Learned estimates of DFT results for materials that may not exist (not first-principles results).

When the (210) facet of Y4GaTe3 (Pm-3m, cubic) is calculated with ML-r2SCAN, the adsorption energy of OOH by r2SCAN is 1.77 eV.
When the (110) surface of CaLa3AlZn2Ni8 (Im-3m) is calculated with ML-RPBE, the adsorption energy of CH3 by RPBE is 0.38 eV.